Machine-learning estimates, not calculations

* rutile GeO2 in P42/mnm, F at a site normally held by O directly beside Lu substituting for Ge: surrogate HSE06 binding energy with pair and constituents neutral 4.06 eV
* germanium, Zr_Ge substitution beside P in place of one Ge atom: estimated HSE06 Fermi-level-dependent binding energy at the valence band's top 0.36 eV
* α-Al2O3 in R-3c, complex of F substituting for O and a Fe_Al substitution: surrogate HSE06 (remark: shallow levels aren't counted) -2/-3 level relative to the VBM 7.69 eV
* hexagonal La2O3, first-neighbour pair formed by a single Si atom replacing La and N at a site normally held by O: surrogate HSE06 (remark: shallow levels aren't counted) (+8/+6) level measured from the valence band maximum 0.51 eV